| Compound | Space group | Theory | Universal anisotropy index |
|---|---|---|---|
| BaZnGeSe4 | Ama2 | ML-r2SCAN meta-GGA | 0.32 |
| Lu2PdSi3 | C2221 | ML-r2SCAN meta-GGA | 0.228 |
| Ho7Ir3 | P63mc | ML-r2SCAN meta-GGA | 0.161 |
| PdAuAl | Cm | ML-r2SCAN meta-GGA | 1.87 |
| SrTaSiAsSe2S6 | Pm | ML-r2SCAN+rVV10 | 3.3 |
| SrTi2La2O | P63/mmc | ML-r2SCAN meta-GGA | 0.40 |
| CaV2Au20 | Fd-3m | ML-r2SCAN meta-GGA | 0.40 |
| Ta2Pd3Se8 | Pbam | ML-r2SCAN meta-GGA | 1.89 |
| Na6B3Cl5F10 | Pm | ML-r2SCAN meta-GGA | 0.52 |
| MgFeTa4O12 | C2/c | ML-r2SCAN+U | 0.44 |
| Cu3Ag3Au2 | P-62m | ML-r2SCAN meta-GGA | 0.35 |
| Bi3(Se2O5)(SeO3)3I | P21 | ML-r2SCAN meta-GGA | 0.47 |
| V5Zn4Ga | P4/mmm | ML-r2SCAN meta-GGA | 1.98 |
| Cu6Ge5Al | Cmmm | ML-r2SCAN meta-GGA | 2.57 |
| NiRhAu2 | P4mm | ML-r2SCAN meta-GGA | 0.90 |
| BiOI (bismuth(III) oxyiodide) | P4/nmm | ML-r2SCAN+rVV10 | 1.94 |